| crystal | symmetry | functional | result |
|---|---|---|---|
| orthorhombic SrHf2O5 | Cmcm | ML-DFT (r2SCAN) | hole effective mass 2.07 m0 |
| monoclinic AgAl5Se8 | C2 | ML-r2SCAN+rVV10 | hole effective mass 1.35 m0 |
| monoclinic Ba2Sr4CaAs2Se4 | C2/c | ML-r2SCAN+rVV10, without spin-orbit coupling, averaged at 300 K | ⟨mh*⟩ 0.73 m0 |
| orthorhombic Ag5PS4F2 | Amm2 | ML-r2SCAN+rVV10 | hole effective mass 1.14 m0 |
| orthorhombic La3TaO7 | C2221 | ML-DFT (r2SCAN) | hole effective mass 2.48 m0 |
| monoclinic Tl2PbPuCl8 | P2/m | ML-r2SCAN+rVV10 | hole effective mass 1.63 m0 |
| triclinic KAl2SbO6 | P1 | ML-r2SCAN+rVV10 | hole effective mass 5.9 m0 |
| monoclinic GaNi2B2F13 | C2 | ML-r2SCAN+U | hole effective mass 28.3 m0 |
| orthorhombic C2H6N8O3 | P2221 | ML-DFT (r2SCAN) | hole effective mass 11.4 m0 |
| tetragonal AgAuHf2S4 | I-4 | ML-r2SCAN+rVV10 | hole effective mass 1.10 m0 |
| RaLi6BeMoO8 | I-4m2 | ML-DFT (r2SCAN) | hole effective mass 2.74 m0 |
| monoclinic Na2CsNpS4 | P2/m | ML-DFT (r2SCAN) | hole effective mass 3.6 m0 |